Surrogate-model predictions

{"compound": "MgAg(110) (Pm-3m)/Bi(0001) (R-3m)", "method": "ML-estimated r2SCAN+rVV10", "work of separation [J/m²]": 0.77}
{"compound": "VTc(111) (Pm-3m)/W2C(101) (Pbcn)", "method": "ML-estimated r2SCAN+rVV10", "work of separation [J/m²]": 5.53}